Machine-learning estimates, not calculations

We ran estimated r2SCAN+rVV10 on Y₅Ge₃(0001) [P6₃/mcm] grown on Na₂Te(111) [Fm3̄m] (remark: this method failed a lab check: work of separation) and found that its work of separation is 1 J/m².

When Nb₃Ge(111) [Pm3̄n] grown on MgS(100) [Fm3̄m] is calculated with estimated r2SCAN+rVV10 (remark: this method failed a lab check: work of separation), the work of separation is 1.4 J/m².

When Bi₂Ir₂O₇(100) [Fd3̄m] grown on YZn(110) [Pm3̄m] is calculated with estimated r2SCAN+rVV10, the work of separation is 4.3 J/m².

When TiAl-terminated antiperovskite-structured Ti₃AlN(111) with a Pb(001) overlayer is calculated with estimated r2SCAN+rVV10 (remark: this method has passed no lab check, and failed one on pairs that react), the work of separation is 1.9 J/m².